Machine-learning estimates, not calculations

hexagonal TaS₂(0001) with a hcp Os(0001) overlayer
functional: ML-estimated r²SCAN+rVV10
work of separation: 1.98 J/m2

monoclinic Nb₆C₅(11-1) with a cubic AcH₂(111) overlayer
functional: ML-estimated r²SCAN+rVV10
work of separation: 2.14 J/m2

cubic ZnAl₂O₄(100) with a cubic GaAs(100) overlayer
functional: ML-estimated r²SCAN+rVV10
work of separation: 2.22 J/m2

hexagonal NbAu₂(10-11) with a cubic CoGa(110) overlayer
functional: ML-estimated r²SCAN+rVV10
work of separation: 3.19 J/m2

monoclinic SrGa₄O₇(100) with a hcp Os(0001) overlayer
functional: ML-estimated r²SCAN+rVV10
remark: this method failed a lab check: work of separation
work of separation: 2.76 J/m2

rhombohedral RbLaSe₂(0001) with a hexagonal WC(11-20) overlayer
functional: ML-estimated r²SCAN+rVV10
remark: this method failed a lab check: work of separation
work of separation: 0.32 J/m2

Fm-3m Rh(111) on Fm-3m RbBr(100)
functional: ML-estimated r²SCAN+rVV10
remark: this method failed a lab check: work of separation
work of separation: 0.51 J/m2

tetragonal Ba₂ZrO₄(001) with a L12 NbIr₃(100) overlayer
functional: ML-estimated r²SCAN+rVV10
remark: this method failed a lab check: work of separation
work of separation: 1.43 J/m2

P63/mmc Tc(0001) on I41/a BaWO4(001)
functional: ML-estimated r²SCAN+rVV10
remark: this method failed a lab check: work of separation
work of separation: 1.04 J/m2

rock-salt KF(100) with a rhombohedral NaNO₃(10-14) overlayer
functional: ML-estimated r²SCAN+rVV10
work of separation: 0.2 J/m2

tetragonal Sr₃Ti₂O₇(001) with a tetragonal ZnSnP₂(100) overlayer
functional: ML-estimated r²SCAN+rVV10
work of separation: 0.51 J/m2

orthorhombic Sr₂Ge(001) with a hexagonal Ru(10-11) overlayer
functional: ML-estimated r²SCAN+rVV10
remark: this method failed a lab check: work of separation
work of separation: 2.33 J/m2

Im-3m Fe(100) on Pm-3m HoRh(110)
functional: ML-estimated r²SCAN+rVV10
work of separation: 3.29 J/m2

monoclinic In₂Ge₂O₇(111) with a tetragonal NbAs(001) overlayer
functional: ML-estimated r²SCAN+rVV10
remark: this method failed a lab check: work of separation
work of separation: 3.12 J/m2

R-3m KErS2(10-14) on F-43m AlAs(110)
functional: ML-estimated r²SCAN+rVV10
work of separation: 0.69 J/m2

C15 YNi₂(111) with a hexagonal Cd(0001) overlayer
functional: ML-estimated r²SCAN+rVV10
work of separation: 2.36 J/m2

Pa-3 MgTe2(100) on C2/c BiVO4(010)
functional: ML-estimated r²SCAN+rVV10
work of separation: 0.92 J/m2

tetragonal InGaAs₂(001) [zincblende (100)] with a tetragonal ThOTe(001) overlayer
functional: ML-estimated r²SCAN+rVV10
work of separation: 0.54 J/m2

bcc Li(100) with a NaCl-type ThGe(100) overlayer
functional: ML-estimated r²SCAN+rVV10
work of separation: 1.24 J/m2

tetragonal AgGaS₂(110) with a cubic Ir(110) overlayer
functional: ML-estimated r²SCAN+rVV10
remark: this method failed a lab check: work of separation
work of separation: 2.38 J/m2

trigonal Ag₂BaS₂(0001) with a bcc V(110) overlayer
functional: ML-estimated r²SCAN+rVV10
remark: this method failed a lab check: work of separation
work of separation: 1.99 J/m2

orthorhombic AgCuS(100) with a rhombohedral MgAl₂Se₄(0001) overlayer
functional: ML-estimated r²SCAN+rVV10
work of separation: 0.25 J/m2

cubic Li₂Te(111) with a hexagonal PtSn(10-10) overlayer
functional: ML-estimated r²SCAN+rVV10
remark: this method failed a lab check: work of separation
work of separation: 0.78 J/m2

hcp Er(0001) with a D03 LaMg₃(110) overlayer
functional: ML-estimated r²SCAN+rVV10
work of separation: 2 J/m2